None of the values below was calculated or measured; each is a machine-learned estimate of what the named method would yield. Some random noise has been added.

For the Au (111)/Y₂SiO₅ (1̄11) stack with C at a dose of 4.0e14 cm^-2 between the layers (remark: not checked against measurements), the interfacial work of separation expected from surrogate r²SCAN is 0.1 J m⁻².
Result for N on a host lattice site at the Si (111) face beneath a layer of TiNi₃ (remark: an idealized interface), surrogate r²SCAN level, interface segregation energy (referenced to the dopant inside the semiconductor, negative if the best interface site attracts it): about -3.1 eV.
Question: For one Sb atom in place of a host Si atom at the junction of HfGe and Si (100) (remark: an idealized interface), what is the dopant segregation energy in surrogate r²SCAN? Answer: -1.1 eV.
Checked the surrogate HSE06 pair binding energy (neutral defects, energy released on pairing) for interstitial Cr next to interstitial Ru in 2H-MoS2 (P63/mmc) and got about 1.50 eV.
Next is interstitial Ni next to interstitial S in zinc-blende GaSb (F-43m), where surrogate HSE06 puts the binding energy E_b for neutral pair from neutral constituents (isolated defects minus complex) at 1.2 eV.
Going by surrogate HSE06, the complex binding energy for neutral pair from neutral constituents (> 0 is attractive) for the S–Pd complex (S_O–Pd_i) in bixbyite In2O3 (Ia-3, cubic) should be 0.30 eV.
The surrogate r²SCAN functional places the segregation energy per dopant atom for the Nb interstitial at the plane of contact between Sc₃Si₅ and Si (100) (remark: an idealized interface) at about -1.8 eV.
For a system consisting of the Si–La complex (Si_Ge–La_Ge) in diamond-cubic germanium, the surrogate HSE06 binding energy for neutral pair from neutral constituents (energy released on pairing) is about 0.16 eV.
According to surrogate HSE06, the binding energy of the complex (energy cost of separating the pair) for neutral pair from neutral constituents for Sn on Si's site next to interstitial Ag in zinc-blende SiGe (F-43m, an ordered alloy) equals 0.51 eV.
Density functional theory with surrogate HSE06 puts the pairing energy for neutral defects (isolated defects minus complex) for the Cu–Pt complex (Cu_Si–Ptᵢ) in zinc-blende Si₀.₅Ge₀.₅ (ordered alloy phase) at 1.49 eV.
With exchange and correlation described by surrogate r²SCAN, the relaxed work of separation for the CuPd (110)/α-cristobalite-structured SiO₂ (111) junction incorporating a sheet density of 7.6e14 N atoms per cm² (remark: not checked against measurements) is about 0.54 J m⁻².
Entry for an interstitial Pt atom at the interface of Si (111) with an overlayer of PtGe (MnP type) (remark: an idealized interface): surrogate r²SCAN interfacial segregation energy = about -1.66 eV.
As for Ru on Si's site next to interstitial Ni in 3C-SiC (F-43m), the binding energy of the complex (positive if bound) for neutral defects with surrogate HSE06 comes out at about 2.0 eV.
With the surrogate HSE06 functional, the binding energy of the complex for neutral defects (positive means attraction) for W<sub>i</sub>-Zn<sub>Si</sub> in silicon-I works out to about 2.2 eV.
The value we adopt for the surrogate HSE06 neutral binding energy (referenced to the two isolated neutral defects, positive if pairing is favoured) of a defect pair in 1L MoTe₂ with a single O adatom next to S on the Mo sublattice is 0.3 eV.
In this work, the separation energy per unit area (after relaxation, impurity kept on the side that minimizes the energy) for Nb (110) on Mo₂C (111) with Cl at 1/3 monolayer coverage between them (remark: not checked against measurements) at the surrogate r²SCAN level is 1.3 J m⁻².
